At the ML-r²SCAN level, BaGa4Al2 (Immm) shows a lowest plasma frequency of 2.70 eV.
According to ML-r²SCAN, Al6Pt5Mn (C2/m) has a lowest plasma frequency of 3.70 eV.